Q: What does ML-r2SCAN give for RhScIrO6 (P21/m) (remark: without LO-TO splitting)?
A: The highest-frequency Γ mode without LO–TO splitting is 734 cm-1.

Q: What does ML-r2SCAN give for WIr/AlGaN₂(101̄0)?
A: The interfacial energy σ is 2.6 J m⁻².

Q: What does ML-HSE06 give for vanadium substituting for beryllium in Be₄SeTe₃ (P4̄m2) (remark: further charges may be stable)?
A: The acceptor ionization energy (0/-1) is 2.4 eV.

Q: What does ML-r2SCAN give for Ga₃PdSi₂Y₃ (P6̄2m)?
A: The electrical resistivity at 300 K is 55 uOhm cm.

Q: What does ML-r2SCAN with HSE06 band edges give for In vacancy in ScInS3 (I41md) (remark: further charges may be stable)?
A: The acceptor ionization energy (0/-1) is 0.8 eV.

Task: estimate the ML-r2SCAN result for HfNi2Sn2 (Pmmn).
Answer: predicted E_gap 0.0 eV

Task: estimate the ML-r2SCAN result for Ag₂S₃Si (Cmc2₁) (remark: without LO-TO splitting).
Answer: highest-frequency Γ mode without LO–TO splitting 561 cm-1

Task: estimate the ML-r2SCAN result for Al₂Mo₂N₈Sr₅ (Pbcn).
Answer: me* 1.8 mₑ